Rough figures, taken from calculations and perturbed at random.

Approximate HSE06 | B on a lattice site next to a single vacancy (B_Si–V_Si) in diamond cubic elemental silicon | charge-state transition level (0/-) under the CBM | 0.14 eV
The table lists the approximate HSE06 charge-state transition level (-/2-) referenced to the VBM for Cd on Ga's site next to Mn on Ga's site in wurtzite GaN (P63mc) as about 3.19 eV.
Based on approximate r2SCAN, the shift of the VBO and CBO (In0.5Al0.5P − In0.5Ga0.5P) for an interfacial Fe impurity occupying the Al, Ga or In site in the In0.5Al0.5P-on-In0.5Ga0.5P(001) heterostructure (at a coverage of 1.55 × 10¹⁴ atoms cm⁻²) is estimated at about 0.00 eV.
Estimated hole injection barrier for amorphous Be1O0.61N0.26 on InGaSb2 (remark: a learned potential made the glass; this method failed its lab check) (approximate r2SCAN with hybrid band edges): about 2.67 eV.
For Ga for Ge in the film (site 5, with 5 Ti, 1 Ge and 1 Si as neighbours) at a contact of amorphous Ti0.33(Si,Ge)0.67 on Si0.5Ge0.5, sample 2, the approximate r2SCAN (Ansatz, unrelaxed) energy change on segregation from the bulk is -0.22 eV.
The migration barrier for 3D diffusion for Mg_i diffusion in zinc-blende indium(III) phosphide (F-43m, cubic, doubly positive), according to approximate HSE06, is 0.89 eV.
Within the approximate PBE0 approximation, the charge-state transition level (-/3-) referenced to the VBM for an Al dopant on a Si site next to an interstitial O atom (Al_Si–O_i) in beta-trisilicon tetranitride (remark: the host may rearrange around Al_Si–O_i(-3)) takes the value 4.06 eV.
